{"formula": "HfSiO4", "sg": "I41/amd", "case": "Cl_O", "xc": "ML-r²SCAN", "remark": "further charges may be stable", "transition level above valence band (+1/0) [eV]": 5.57}
{"formula": "HgRh2Se4", "sg": "Fd-3m", "case": "La on Hg's site", "xc": "ML-r2SCAN with HSE06 band edges", "remark": "further charges may be stable", "transition level above valence band (+1/0) [eV]": 0.97}